Compound	Space group	Method	Conduction-band effective mass [m₀]
Al$_{7}$CoNi$_{8}$As$_{8}$O$_{36}$	Imm2	ML-r²SCAN+U	1.79
tetragonal KSbTeCl₂	P4₂/nbc	ML-r²SCAN+rVV10	0.158